Estimated by a model fitted to DFT

Formula  Space group  Case  Method  Remark  Result
silicon  -  F interstitial paired with interstitial Li  surrogate HSE06  shallow levels aren't counted  energy of the +2/0 transition above the valence band top 0.29 eV
HfO2  Pca21  Ca on Hf's site next to Lu on Hf's site  ML-HSE06  -  defect-pair binding energy for Ca_Hf(0) + Lu_Hf(+1) + h⁺ → Ca_Hf–Lu_Hf(+2) 0.87 eV
wurtzite AlN  P63mc  As_Al-S_N pair  ML-estimated HSE06  -  binding energy (positive if they attract) (between neutral defects) 1.69 eV
3C-SiC  F-43m  boron substituting for carbon paired with beryllium at a silicon site  ML-predicted HSE06  shallow levels aren't counted  transition level for -1/-2 relative to the VBM 2.04 eV
InGaZnO4  P2/m  P on Zn's site next to a vacancy of Ga, an ordered alloy  ML-predicted HSE06  shallow levels aren't counted  location of ε(+2/+1) above the valence band edge 0.69 eV
rutile TiO2  P42/mnm  first-neighbour pair formed by one Cu atom in an interstitial position and C at a site normally held by Ti  ML-HSE06  -  defect-pair binding energy for C_Ti(+2) + Cu_i(+2) → C_Ti–Cu_i(+4) 0.96 eV
θ-Al2O3  -  Ag_Al-Ag_Al complex  surrogate HSE06  shallow levels aren't counted  E_C − ε(-2/-3) 3.72 eV
monoclinic ZrO2  P21/c  single Cu atom replacing Zr paired with an interstitial C atom at nearest-neighbour distance  ML-HSE06  -  binding energy (positive if they attract) (between neutral defects) 6.08 eV
wurtzite GaN  P63mc  nearest-neighbour configuration of Mo on the Ga sublattice and As on the N sublattice  ML-HSE06  -  energy released by the reaction As_N(0) + Mo_Ga(+2) → As_N–Mo_Ga(+2) 0.48 eV
tetragonal SrTiO3  -  interstitial P atom with charge +3  ML-estimated r2SCAN  -  energy barrier for diffusion (excluding formation) 1.07 eV
β-Ga2O3  -  Mg in place of one Ga atom paired with a Ni_i interstitial  ML-HSE06  -  neutral complex dissociation energy 3.2 eV
C  Fd-3m  Ag_C-P_C pair  ML-predicted HSE06  shallow levels aren't counted  -1/-2 ionization level above the VBM 3.75 eV
cubic Y2O3  Ia-3  Zn-on-Y substitution adjacent to the Cl-on-O substitution  ML-HSE06  -  charge-conserving binding energy for Cl_O(-1) + Zn_Y(-1) → Cl_O–Zn_Y(-2) 1.95 eV
rock-salt MgO  -  Mn on Mg's site next to interstitial Mn  surrogate HSE06  shallow levels aren't counted  transition level for +5/+4 relative to the VBM 0.35 eV
cubic GaP  -  Mg on the Ga site paired with a Se_P substitution  ML-HSE06  -  binding energy associated with Mg_Ga(-1) + Se_P(+1) → Mg_Ga–Se_P(0) 0.67 eV
molybdenite (MoS2)  P63/mmc  single In atom replacing Mo directly beside the Li interstitial  surrogate HSE06  -  neutral-state association energy 1.91 eV
rhombohedral LaAlO3  R-3c  nearest-neighbor pair of Zn substituting for La and P replacing a La atom  ML-HSE06  -  binding energy of the pair in charge state +2 0.76 eV
alpha-SnO  P4/nmm  V_O-C_i complex  estimated HSE06  shallow levels aren't counted  +2/0 thermodynamic level (from VBM) 0.53 eV
zinc-blende GaAs  F-43m  Cr at an interstitial site in the first coordination shell of the S-on-As substitution  estimated HSE06  -  complex binding energy with E_F at the valence band's top -0.42 eV
ZnS  -  -1 state of Nb(Zn) diffusing via V(Zn), zinc-blende  surrogate HSE06  -  kinetic barrier to long-range diffusion 1.75 eV
InGaAs2  P-4m2  Sr_i in the +2 charge state, ordered zinc-blende  ML-HSE06  -  migration enthalpy 1.25 eV
bixbyite In2O3  -  W_i(+6)  estimated HSE06  -  kinetic barrier to long-range diffusion 1.78 eV
2H-WS2  P6_3/mmc  aluminum dopant on a tungsten site neighboring an interstitial vanadium atom  surrogate HSE  shallow levels aren't counted  transition level above valence band (0/-1) 0.53 eV
zircon-type HfSiO4  -  1NN complex of Ga at a site normally held by Si with Zn occupying one Si site  ML-estimated HSE06  shallow levels aren't counted  transition level above valence band (0/-1) 1.03 eV